## amorphous Ti61La17Mo12Zr10 oxide
ML-r2SCAN with HSE06's shift results
remark: a learned potential made the glass; this method failed a lab check
predicted Eg (Tauc): 4.04 eV

## a-Mg₀.₇₁B₀.₂₉O₁.₁₅
ML-r2SCAN with HSE06's shift results
remark: a learned potential made the glass; this method failed a lab check
predicted Eg (Tauc): 5.28 eV

## a-Se₀.₄Sb₀.₃₈Ge₀.₂₂
ML-r2SCAN with HSE06's shift results
remark: a learned potential made the glass; this method failed a lab check
predicted Eg (Tauc): 0.58 eV

## amorphous hafnium aluminum lanthanum strontium oxynitride (Al/(Hf+Al+La+Sr) = 0.24, La/(Hf+Al+La+Sr) = 0.17, Sr/(Hf+Al+La+Sr) = 0.09, N/(N+O) = 0.44)
ML-r2SCAN with HSE06's shift results
remark: a learned potential made the glass; this method failed a lab check
predicted Eg (Tauc): 3.51 eV

## a-Al₀.₇₄Si₀.₁₄Bi₀.₁₂O₁.₅₇
ML-r2SCAN with HSE06's shift results
remark: a learned potential made the glass; this method failed a lab check
predicted Eg (Tauc): 4.73 eV

## amorphous Ga66Hf26Ta8 oxide
ML-r2SCAN with HSE06's shift results
remark: a learned potential made the glass; this method failed a lab check
predicted Eg (Tauc): 4.47 eV

## a-S₀.₅Sb₀.₂₆Ge₀.₂₄
ML-r2SCAN with HSE06's shift results
remark: a learned potential made the glass; this method failed a lab check
predicted Eg (Tauc): 1.04 eV

## amorphous hafnium zirconium oxynitride (Zr/(Hf+Zr) = 0.23, N/(N+O) = 0.41)
ML-r2SCAN with HSE06's shift results
remark: a learned potential made the glass; this method failed a lab check
predicted Eg (Tauc): 3.29 eV

## a-Te₀.₆₅Sb₀.₁₄Se₀.₁₃Ge₀.₀₈
ML-r2SCAN with HSE06's shift results
remark: a learned potential made the glass; this method failed a lab check
predicted Eg (Tauc): 0.63 eV

## a-Ga₀.₄₁Te₀.₃₇Ge₀.₂₂
ML-r2SCAN with HSE06's shift results
remark: a learned potential made the glass; this method failed a lab check
predicted Eg (Tauc): 0.77 eV

## a-S₀.₆₈Sb₀.₂₈Ge₀.₀₄
ML-r2SCAN with HSE06's shift results
remark: a learned potential made the glass; this method failed a lab check
predicted Eg (Tauc): 1.72 eV

## amorphous Si80N10Zr10 oxide
ML-r2SCAN with HSE06's shift results
remark: a learned potential made the glass; this method failed a lab check
predicted Eg (Tauc): 5.76 eV

## a-Si₀.₇₇Zr₀.₁₆Ge₀.₀₇Ox
ML-r2SCAN with HSE06's shift results
remark: a learned potential made the glass; this method failed a lab check
predicted Eg (Tauc): 6.11 eV

## a-Ba₀.₇₆Y₀.₂Al₀.₀₄O₁.₁₂
ML-r2SCAN with HSE06's shift results
remark: a learned potential made the glass; this method failed a lab check
predicted Eg (Tauc): 3.84 eV

## a-B₀.₇₉Si₀.₁₇La₀.₀₄O₁.₅₈
ML-r2SCAN with HSE06's shift results
remark: a learned potential made the glass; this method failed a lab check
predicted Eg (Tauc): 7.26 eV

## a-Nb₀.₄₂Zr₀.₄Bi₀.₁₈O₂.₁₂
ML-r2SCAN with HSE06's shift results
remark: a learned potential made the glass; this method failed a lab check
predicted Eg (Tauc): 4.05 eV

## amorphous Al75Si13Zr12 oxide
ML-r2SCAN with HSE06's shift results
remark: a learned potential made the glass; this method failed a lab check
predicted Eg (Tauc): 5.68 eV

## amorphous Si80La20 oxynitride with 61% N
ML-r2SCAN with HSE06's shift results
remark: a learned potential made the glass; this method failed a lab check
predicted Eg (Tauc): 4.54 eV

## amorphous Sb17Se40Te43
ML-r2SCAN with HSE06's shift results
remark: a learned potential made the glass; this method failed a lab check
predicted Eg (Tauc): 0.71 eV

## amorphous Si66Y34 oxynitride with 30% N
ML-r2SCAN with HSE06's shift results
remark: a learned potential made the glass; this method failed a lab check
predicted Eg (Tauc): 4.93 eV

## a-Si₀.₄₂Nb₀.₂₉Ta₀.₂₅Pb₀.₀₄O₂.₂₃
ML-r2SCAN with HSE06's shift results
remark: a learned potential made the glass; this method failed a lab check
predicted Eg (Tauc): 4.55 eV

## amorphous silicon indium oxynitride (In/(Si+In) = 0.43, N/(N+O) = 0.6)
ML-r2SCAN with HSE06's shift results
remark: a learned potential made the glass; this method failed a lab check
predicted Eg (Tauc): 2.99 eV

## amorphous Si57Ta31P12 oxide
ML-r2SCAN with HSE06's shift results
remark: a learned potential made the glass; this method failed a lab check
predicted Eg (Tauc): 5.20 eV

## a-Al₀.₄Zr₀.₃₃P₀.₁₆Li₀.₁₁O₁.₇₂
ML-r2SCAN with HSE06's shift results
remark: a learned potential made the glass; this method failed a lab check
predicted Eg (Tauc): 5.59 eV

## amorphous silicon aluminum boron yttrium oxynitride (Al/(Si+Al+B+Y) = 0.29, B/(Si+Al+B+Y) = 0.14, Y/(Si+Al+B+Y) = 0.09, N/(N+O) = 0.48)
ML-r2SCAN with HSE06's shift results
remark: a learned potential made the glass; this method failed a lab check
predicted Eg (Tauc): 4.84 eV

## a-Si₀.₄₅Y₀.₃₁Mg₀.₂₄O₁.₆
ML-r2SCAN with HSE06's shift results
remark: a learned potential made the glass; this method failed a lab check
predicted Eg (Tauc): 6.23 eV

## amorphous Si88Ag12 oxide
ML-r2SCAN with HSE06's shift results
remark: a learned potential made the glass; this method failed a lab check
predicted Eg (Tauc): 5.67 eV

## amorphous Si56Hf26Al18 oxynitride with 55% N
ML-r2SCAN with HSE06's shift results
remark: a learned potential made the glass; this method failed a lab check
predicted Eg (Tauc): 4.06 eV

## a-Se₀.₅₉La₀.₄₁
ML-r2SCAN with HSE06's shift results
remark: a learned potential made the glass; this method failed a lab check
predicted Eg (Tauc): 2.66 eV

## a-Mg₀.₅Si₀.₃₅Sc₀.₀₈Al₀.₀₇O₁.₄₃
ML-r2SCAN with HSE06's shift results
remark: a learned potential made the glass; this method failed a lab check
predicted Eg (Tauc): 5.89 eV

## amorphous silicon barium oxynitride (Ba/(Si+Ba) = 0.35, N/(N+O) = 0.26)
ML-r2SCAN with HSE06's shift results
remark: a learned potential made the glass; this method failed a lab check
predicted Eg (Tauc): 4.87 eV

## a-Si₀.₇₆La₀.₁₆K₀.₀₈O₁.₈
ML-r2SCAN with HSE06's shift results
remark: a learned potential made the glass; this method failed a lab check
predicted Eg (Tauc): 6.54 eV